Approximate values from a learned model

compound	space group	case	functional	remark	result
Ge3Bi2PbO11	P21/c	(011) surface	ML-r2SCAN	-	surface energy 0.7 J/m2
Y6Ge5Te	Cmcm	-	ML-r2SCAN	without LO-TO splitting	highest zone-center phonon 229 cm-1
Ca4Te3	R-3m	-	ML-r²SCAN+rVV10	-	plasma frequency 1.0 eV
Ba3GeS5	I4/mcm	(101) surface plane, from the bulk band edges	ML-r2SCAN	-	ionization potential 5.1 eV
MgCdSe2	Pna21	Se on Cd's site	ML-HSE06	further charges may be stable	transition level above valence band (+1/0) 0.7 eV
Cd2PbSeO2	P4mm	temperature: 300	ML-r2SCAN	-	mean lattice thermal conductivity with one isotope of each element at 300 K by the Boltzmann equation in r2SCAN 1.8 W/(m K)
a-Si28.6Zn8.2Mg2.4O46.8N14	-	-	ML-r²SCAN+rVV10	a learned potential made the glass	density 3.0 g/cm³
cubic YZn(111) on a trigonal calcium metaantimonate (10-12) substrate	-	-	ML-r²SCAN+rVV10 with HSE06 band edges	this method failed a lab check	electron barrier 0.0 eV
Li31MnO8SF15	Cm	-	ML-r2SCAN	-	predicted band gap 2.5 eV
BaH3O6	P-31m	-	ML-r²SCAN+U and PBEsol+U	-	static dielectric constant 9
C14H10N4O6S	P-1	silicon incorporated on the carbon sublattice	ML-HSE06	further charges may be stable	transition level above valence band (+1/0) 0.6 eV
Hf2ZnSi	Pmmn	-	ML-r2SCAN	-	predicted band gap 0.0 eV
a-Sr-B-Si-Ca-O (cation ratio Sr:B:Si:Ca = 40:39:13:8)	-	-	ML-r²SCAN with HSE06's shift	a learned potential made the glass; this method failed a lab check	predicted Tauc gap 6.1 eV
NaRa2AmO6	Fm-3m	-	ML-HSE06	-	predicted band gap 3.2 eV
Bi5Cu2O12	C2/m	-	ML-r2SCAN	-	shear modulus 44 GPa
Tl(0001) on Pt-ended PtCoO2(0001) (delafossite structure)	-	-	ML-r²SCAN+rVV10	this method failed a lab check	work of separation 3.3 J/m²